Approximate values from a learned model for possibly hypothetical materials (not calculations).

CaLi₄O₁₁Os₂W (P4̄m2) by ML-r2SCAN shifted to the HSE06 gap -> direct absorption at 589 nm 0 per μm
CaO₄PaRb (I4mm) by ML-r2SCAN shifted to the HSE06 gap + spin-orbit coupling -> efficiency of an ideal solar cell 0.5 μm thick by direct absorption 0 %